Surrogate-model predictions

| Formula | Space group | Case | Theory | Remark | Result |
|---|---|---|---|---|---|
| alpha-Al2O3 | R-3c | complex of W at an Al site and an Y_Al substitution | ML-estimated HSE06 | shallow levels aren't counted | ε(+3/+2) above the valence band maximum 2.5 eV |
| monoclinic HfO2 | - | interstitial Be next to interstitial Cr | estimated HSE06 | shallow levels aren't counted | position of the +4/+3 level above the VBM 2.44 eV |
| 4H-SiC | - | P substituting for C next to an empty Si lattice site | ML-HSE06 | shallow levels aren't counted | +1/0 thermodynamic level (from VBM) 0.45 eV |
| wurtzite GaN | - | nearest-neighbor pair of a Ga_i interstitial and a chromium atom at an interstitial site | surrogate HSE06 | shallow levels aren't counted | +5/+4 level relative to the VBM 0.62 eV |
| zinc-blende SiGe | F-43m | substitutional carbon on the silicon sublattice paired with a N_i interstitial, an ordered alloy | estimated HSE06 | shallow levels aren't counted | (0/-1) level measured from the valence band maximum 0.62 eV |
| monoclinic Ga2O3 | - | interstitial O atom and I at a site normally held by O on neighbouring sites | ML-HSE06 | shallow levels aren't counted | thermodynamic charge transition level (+3/+2) from the valence band 0.8 eV |
| c-BN | - | complex of substitutional Si on the B site and Ge on the B sublattice at nearest-neighbour separation | ML-HSE06 | shallow levels aren't counted | +2/0 charge-state transition energy above the VBM 4.5 eV |
| Hf0.5Zr0.5O2 in hafnia's polar orthorhombic form, with Hf and Zr in alternate (001) planes | - | Na substituting for Hf paired with an O atom at an interstitial site | ML-estimated HSE06 | shallow levels aren't counted | transition level above valence band (-1/-3) 1.91 eV |
| alpha-quartz SiO2 | P3221 | Cu at an interstitial site with Mg occupying one Si site as its nearest neighbour | estimated HSE06 | shallow levels aren't counted | ε(+1/0) − E_V 2.43 eV |
| monoclinic ZrO2 | - | As at a site normally held by O immediately neighbouring the Li interstitial | ML-estimated HSE06 | shallow levels aren't counted | (+8/+6) level measured from the valence band maximum 0.75 eV |